Surrogate-model predictions

estimated r2SCAN+rVV10 predicts that Os(0001) on Ga2O3(010) (β-gallia structure) (remark: this method failed a lab check: a work of adhesion's change between two substrates) has a work of separation W_sep of 2.17 J/m². estimated r2SCAN+rVV10 predicts that tetragonal barium titanate (100) grown on yttrium scandate (001) has a work of separation W_sep of 1.61 J/m². estimated r2SCAN+rVV10 gives Pm-3n Mo3Ga(100) on Fm-3m Ca(111) a work of separation W_sep of 2.55 J/m². estimated r2SCAN+rVV10 predicts that palladium(100) grown on magnesium telluride (10-10) (remark: this method failed a lab check: work of separation) has a work of separation W_sep of 1.74 J/m². estimated r2SCAN+rVV10 predicts that yttrium tetraboride (100) grown on gallium arsenide (111)B (remark: this method failed a lab check: work of separation) has a work of separation W_sep of 2.38 J/m². estimated r2SCAN+rVV10 predicts that Pm-3m SrHg(100) on R-3 La4Ti3O12(10-14) (remark: this method failed a lab check: work of separation) has a work of separation W_sep of 1.02 J/m². estimated r2SCAN+rVV10 predicts that tantalum monoboride (111) grown on PtCoO2(01-12) has a work of separation W_sep of 3.28 J/m². estimated r2SCAN+rVV10 gives SrNbO3(101) grown on Ta2AlC(0001) a work of separation W_sep of 3.25 J/m².